Machine-learning estimates, not calculations

- cubic Y<sub>2</sub>O<sub>3</sub>, silicon-silver pair (Si<sub>Y</sub>–Ag<sub>Y</sub>): estimated HSE06 E<sub>bind</sub> for neutral defects (energy released on pairing) 4.73 eV
- alpha-quartz SiO2 in P3221, Ge on Si's site next to interstitial Fe: ML-predicted HSE06 (remark: shallow levels aren't counted) E<sub>c</sub> − ε(+2/+1) 6.4 eV
- diamond cubic Si, copper-carbon pair (Cu<sub>i</sub>–C<sub>i</sub>): ML-estimated HSE06 E<sub>bind</sub> for neutral defects (energy released on pairing) 1.4 eV
- ZnGaInO<sub>4</sub> in P2/m, monoclinic, vacancy-phosphorus pair (V<sub>Zn</sub>–P<sub>O</sub>), an ordered alloy: ML-estimated HSE06 (remark: shallow levels aren't counted) ε(+3/+1) − E<sub>v</sub> 1.82 eV
- monoclinic ZrO<sub>2</sub>, lithium-lithium pair (Li<sub>Zr</sub>–Li<sub>Zr</sub>): ML-HSE06 E<sub>bind</sub> for Li<sub>Zr</sub><sup>-3</sup> + Li<sub>Zr</sub><sup>-1</sup> → (Li<sub>Zr</sub>-Li<sub>Zr</sub>)<sup>-4</sup> (energy released on pairing) 0.37 eV
- ordered Hf<sub>0.5</sub>Zr<sub>0.5</sub>O<sub>2</sub> in Pc, monoclinic, silicon-sulfur pair (Si<sub>Hf</sub>–S<sub>O</sub>), an ordered alloy: surrogate HSE06 E<sub>bind</sub> for S<sub>O</sub><sup>0</sup> + Si<sub>Hf</sub><sup>0</sup> → (S<sub>O</sub>-Si<sub>Hf</sub>)<sup>0</sup> (energy released on pairing) 1.68 eV
- beta-Si<sub>3</sub>N<sub>4</sub>, manganese-carbon pair (Mn<sub>i</sub>–C<sub>Si</sub>): ML-predicted HSE06 E<sub>bind</sub> for C<sub>Si</sub><sup>0</sup> + Mn<sub>i</sub><sup>+1</sup> → (C<sub>Si</sub>-Mn<sub>i</sub>)<sup>+1</sup> (energy released on pairing) 1.88 eV
- h-BN in P63/mmc, Li on B's site next to Sb on B's site: estimated HSE06 E<sub>bind</sub> for Li<sub>B</sub><sup>-2</sup> + Sb<sub>B</sub><sup>+1</sup> → (Li<sub>B</sub>-Sb<sub>B</sub>)<sup>-1</sup> (energy released on pairing) 2.45 eV